Properties predicted by machine learning for known or invented materials

We ran ML-r2SCAN meta-GGA on a neutral O vacancy defect in Ti₆ScTh₂NO₃ in C2 (in the oxygen-rich limit) and found that its formation energy is 6.35 eV.